These calculated values have been blurred a little, so none is exact

{"formula": "HfZrO4", "sg": "Pc", "case": "Mg on Hf's site next to W on Hf's site, an ordered alloy", "xc": "approximate HSE06", "remark": "the host may rearrange around Mg_Hf–W_Hf(+2)", "transition level ε(+2/+1) measured down from the CBM [eV]": 4.95}
{"formula": "4H-carborundum", "sg": "P63mc", "case": "magnesium-for-silicon substitution", "xc": "approximate HSE06", "transition level ε(0/−1) measured down from the CBM [eV]": 2.43}